Formula	Functional	Remark	Estimated band gap energy by the Tauc method [eV]
melt-quenched amorphous Ge$_{39}$Se$_{61}$	ML-r²SCAN with HSE06's shift	a learned potential made the glass; this method failed a lab check	1.34